Properties predicted by machine learning for materials that may not exist (not simulated directly)

At the ML model of a dielectric-dependent hybrid+SOC level, LaAl0.75Y0.25O3/KTaO3 on SrHf0.25Sn0.75O3(001) (remark: this method failed a lab check) shows a conduction band step from LaAl0.75Y0.25O3 to KTaO3 of -2.50 eV.